Surrogate-model predictions

Formula; Symmetry; Case; Method; Remark; Result
cubic yttrium(III) oxide; Ia-3; Ge–Te complex (Ge_{Y}–Te_{O}); estimated HSE06; -; E_bind for (Ge_{Y}-Te_{O})^3+ formed from Ge_{Y}^+ + Te_{O}^2+ (> 0 is attractive) 1.16 eV
C; Fd-3m; S on C's site next to Sr on C's site; ML-estimated HSE06; shallow levels aren't counted; transition level ε(-/0) measured from the VBM 4.8 eV
monoclinic hafnium dioxide; -; La–N complex (La_{Hf}–N_{i}); surrogate HSE06; -; E_bind for (La_{Hf}-N_{i})^- formed from La_{Hf}^- + N_{i}^0 (> 0 is attractive) 0.46 eV
wurtzite aluminum nitride; -; C–Zr complex (C_{Al}–Zr_{Al}); ML-HSE06; -; E_bind for (C_{Al}-Zr_{Al})^0 formed from C_{Al}^- + Zr_{Al}^+ (> 0 is attractive) 1.79 eV
wurtzite ZnO; P63mc; Al on Zn's site next to As on O's site; estimated HSE06; shallow levels aren't counted; transition level ε(+/2+) measured from the VBM 0.35 eV
monoclinic zirconium oxide; P2_1/c; Ti–Be complex (Ti_{Zr}–Be_{i}); ML-HSE06; -; E_bind for (Ti_{Zr}-Be_{i})^2+ formed from Ti_{Zr}^0 + Be_{i}^2+ (> 0 is attractive) 0.41 eV
ceria (CeO2); #225; pair made of Mn incorporated on the Ce sublattice and Se incorporated on the O sublattice; ML-predicted HSE06; -; E_bind for (Mn_{Ce}-Se_{O})^2- formed from Mn_{Ce}^2- + Se_{O}^0 (> 0 is attractive) 1.04 eV
zinc-blende GaSb; F-43m; Si on Sb's site next to interstitial N; estimated HSE06; shallow levels aren't counted; transition level ε(2-/0) measured from the VBM 0.56 eV
β-gallia; C2/m; C–Cu complex (C_{O}–Cu_{i}); estimated HSE06; shallow levels aren't counted; transition level ε(-/+) measured down from the CBM 1.07 eV
rhombohedral LaAlO3; R-3c; C on O's site next to Zn on La's site; estimated HSE06; shallow levels aren't counted; transition level ε(-/+) measured from the VBM 3.16 eV
SiC (silicon carbide); F-43m; migration of the Fe_{Si}–V_{Si} pair, 3C, 1+ charge state; estimated r2SCAN; -; migration barrier 5.37 eV
zircon (ZrSiO4); -; Mn–Ti complex (Mn_{Zr}–Ti_{Zr}); ML-HSE06; -; E_bind for (Mn_{Zr}-Ti_{Zr})^+ formed from Mn_{Zr}^+ + Ti_{Zr}^0 (> 0 is attractive) 0.02 eV
zincblende zinc telluride; -; Ge–Co complex (Ge_{Zn}–Co_{i}); estimated HSE06; -; E_bind for (Ge_{Zn}-Co_{i})^0 formed from Ge_{Zn}^0 + Co_{i}^0 (> 0 is attractive) 0.33 eV
MgO (magnesia); Fm-3m; Ba–Li complex (Ba_{Mg}–Li_{Mg}); estimated HSE06; shallow levels aren't counted; transition level ε(-/0) measured from the VBM 1.25 eV
Cu2O (dicopper oxide); Pn-3m; N–Si complex (N_{O}–Si_{O}); ML-estimated HSE06; -; E_bind for (N_{O}-Si_{O})^0 formed from N_{O}^0 + Si_{O}^0 (> 0 is attractive) 0.66 eV
cubic Sc2O3; Ia-3; Ta on Sc's site next to interstitial H; ML-estimated HSE06; shallow levels aren't counted; transition level ε(0/+) measured from the VBM 4.87 eV